## amorphous Co58B34Sc8
ML-DFT-r2SCAN results
remark: a learned potential made the glass
formation energy per atom (E_form): -0.13 eV/atom

## amorphous Ge39Sb26Ga25Al10 oxide
ML-r2SCAN+rVV10 results
remark: a learned potential made the glass
formation energy per atom (E_form): -1.83 eV/atom

## amorphous 37.9TiO₂·32.2GeO₂·14.9B₂O₃·14.9ZnO
ML-r2SCAN+rVV10 results
remark: a learned potential made the glass
formation energy per atom (E_form): -2.44 eV/atom

## amorphous Ge35P22Zr12Te31
ML-r2SCAN+rVV10 results
remark: a learned potential made the glass
formation energy per atom (E_form): -0.13 eV/atom

## a-Cu₂₀Si₃₀B₁₅H₃₅ (1.978 g/cm3)
ML-r2SCAN+rVV10 results
remark: a learned potential made the glass
formation energy per atom (E_form): 0.12 eV/atom

## a-Ge₃₅Si₃₃S₃₂
ML-r2SCAN+rVV10 results
remark: a learned potential made the glass
formation energy per atom (E_form): -0.13 eV/atom

## amorphous Si55S19Se26
ML-r2SCAN+rVV10 results
remark: a learned potential made the glass
formation energy per atom (E_form): -0.24 eV/atom

## a-Si₂₅B₁₇C₄₆O₁₂ (2.914 g/cm3)
ML-r2SCAN+rVV10 results
remark: a learned potential made the glass
formation energy per atom (E_form): -0.16 eV/atom

## amorphous As25Si18Te57
ML-r2SCAN+rVV10 results
remark: a learned potential made the glass
formation energy per atom (E_form): 0.06 eV/atom

## amorphous 33.1B₂O₃·38.7HfO₂·17.7La₂O₃·10.5Sc₂O₃
ML-r2SCAN+rVV10 results
remark: a learned potential made the glass
formation energy per atom (E_form): -3.35 eV/atom

## amorphous 33.3Lu₂O₃·54.7HfO₂·12SrO
ML-r2SCAN+rVV10 results
remark: a learned potential made the glass
formation energy per atom (E_form): -3.72 eV/atom

## a-La₄₇N₅₃ (2.327 g/cm3)
ML-r2SCAN+rVV10 results
remark: a learned potential made the glass
formation energy per atom (E_form): -1.64 eV/atom

## amorphous Ta36Tb35Ti29 oxide
ML-r2SCAN+rVV10 results
remark: a learned potential made the glass
formation energy per atom (E_form): -3.41 eV/atom

## a-Co₈B₆P₁₁N₇₅
ML-DFT-r2SCAN results
remark: a learned potential made the glass
formation energy per atom (E_form): -0.32 eV/atom

## amorphous 30.7Ta₂O₅·61.4MgO·7.8GeO₂
ML-r2SCAN+rVV10 results
remark: a learned potential made the glass
formation energy per atom (E_form): -2.96 eV/atom

## amorphous Si64Ni18B12Al6 oxide
ML-r2SCAN+rVV10 results
remark: a learned potential made the glass
formation energy per atom (E_form): -2.78 eV/atom

## Co₄₅Fe₃₁Hf₁₅B₉ metallic glass
ML-DFT-r2SCAN results
remark: a learned potential made the glass
formation energy per atom (E_form): -0.03 eV/atom

## amorphous Si57Se29Te14
ML-r2SCAN+rVV10 results
remark: a learned potential made the glass
formation energy per atom (E_form): -0.08 eV/atom

## a-Ti₀.₅₉Al₀.₄₁O₀.₆₅N₀.₇₆₃
ML-r2SCAN+rVV10 results
remark: a learned potential made the glass
formation energy per atom (E_form): -2.27 eV/atom

## amorphous 69Ta₂O₅·22Lu₂O₃·9Nb₂O₅
ML-r2SCAN+rVV10 results
remark: a learned potential made the glass
formation energy per atom (E_form): -3.17 eV/atom

## amorphous 85TiO₂·9TeO₂·6ZrO₂
ML-r2SCAN+rVV10 results
remark: a learned potential made the glass
formation energy per atom (E_form): -3.12 eV/atom

## Fe₇₉B₁₀P₁₁ metallic glass
ML-DFT-r2SCAN results
remark: a learned potential made the glass
formation energy per atom (E_form): -0.04 eV/atom

## amorphous 34.2Al₂O₃·38.9SiO₂·26.8ZrO₂
ML-r2SCAN+rVV10 results
remark: a learned potential made the glass
formation energy per atom (E_form): -3.21 eV/atom

## a-B₇C₆₁N₂₆H₆ (2.433 g/cm3)
ML-r2SCAN+rVV10 results
remark: a learned potential made the glass
formation energy per atom (E_form): -0.03 eV/atom